Surrogate-model predictions for known or invented materials (not simulated directly).

1. GaSn7SbPt7 (space group R-3m): ML-r2SCAN+rVV10 colour CIELAB (L*) 81.0
2. ScMg5 (space group P-62m): ML-r2SCAN colour CIELAB (L*) 86.5
3. Zr3Ni2 (space group P4/mmm): ML-r2SCAN colour CIELAB (L*) 79.1
4. La2NiCu4Ga3 (space group P-4m2): ML-r2SCAN colour CIELAB (L*) 81.9
5. Zr2In3Ni (space group R-3m): ML-r2SCAN colour CIELAB (L*) 75.5
6. Sc9In7SbIr7Rh12 (space group P3m1): ML-r2SCAN colour CIELAB (L*) 76.2
7. Y2Pd4Ga3Si (space group P-4m2): ML-r2SCAN colour CIELAB (L*) 80.6
8. Ga2Cu4Ir10Rh5 (space group P-1): ML-r2SCAN colour CIELAB (L*) 87.5
9. Mg3Ni4Ga (space group I4/mmm): ML-r2SCAN colour CIELAB (L*) 76.4
10. CrPt2GaC (space group P4/mmm): ML-r2SCAN colour CIELAB (L*) 76.7
11. Y2PdNi2 (space group C2/c): ML-r2SCAN colour CIELAB (L*) 79.3
12. Sr3Zn2Si2 (space group C2/m): ML-r2SCAN colour CIELAB (L*) 72.4
13. Ca2Ni4AuSi3 (space group P-4m2): ML-r2SCAN colour CIELAB (L*) 80.2
14. VNbCNi (space group P6_3mc): ML-r2SCAN colour CIELAB (L*) 79.1
15. Ta6Hf5Rh (space group Immm): ML-r2SCAN colour CIELAB (L*) 79.2
16. YZr9Cu3Pt4Au4 (space group P4/mbm): ML-r2SCAN colour CIELAB (L*) 76.8
17. Ca2Mg3Pd4 (space group Cmce): ML-r2SCAN colour CIELAB (L*) 82.5
18. SrIn11GaAg2Ge6 (space group Imm2): ML-r2SCAN colour CIELAB (L*) 87.7
19. Mg5Zn6 (space group Cmmm): ML-r2SCAN colour CIELAB (L*) 90.5
20. Ir2ZrTe6 (space group C2/m): ML-r2SCAN+rVV10 colour CIELAB (L*) 71.5
21. Cu7Sn3 (space group R-3c): ML-r2SCAN colour CIELAB (L*) 87.4
22. Ca8Zn2Ga (space group Imm2): ML-r2SCAN colour CIELAB (L*) 82.0
23. CdAsAu2 (space group I-42d): ML-r2SCAN+rVV10 colour CIELAB (L*) 74.0
24. Y2Pt2Ag (space group Cmmm): ML-r2SCAN colour CIELAB (L*) 72.8
25. Ta5VTe3S (space group P-31m): ML-r2SCAN colour CIELAB (L*) 75.1
26. Sc8Ga5Cu2Ag3Au4 (space group P3m1): ML-r2SCAN colour CIELAB (L*) 78.3
27. W2Sc9Pt (space group P4/mmm): ML-r2SCAN colour CIELAB (L*) 78.0
28. LaMg9Ru2 (space group I4_1/amd): ML-r2SCAN colour CIELAB (L*) 81.8
29. Ag2Au2Sb (space group P-6m2): ML-r2SCAN colour CIELAB (L*) 86.4
30. TbEr3H12 (space group Fm-3m): ML-r2SCAN colour CIELAB (L*) 60.8
31. Au3SrAl8 (space group R3m): ML-r2SCAN colour CIELAB (L*) 81.9
32. Sc9Al4Fe6Pd2 (space group P4/mmm): ML-r2SCAN colour CIELAB (L*) 76.5